# Properties predicted by machine learning for real and hypothetical materials

With ML-r²SCAN, we obtain for Pt with Nb in solid solution (700 K) a Gibbs free energy of grain boundary segregation of -0.1 eV.
Calculations on Pb in Ag at 600 K with ML-r²SCAN yield a Gibbs free energy of grain boundary segregation of -0.3 eV.
With ML-r²SCAN, we obtain for Pd with Na in solid solution (650 K) a Gibbs free energy of grain boundary segregation of -0.2 eV.
Calculations on As in W at 900 K with ML-r²SCAN yield a Gibbs free energy of grain boundary segregation of -1.8 eV.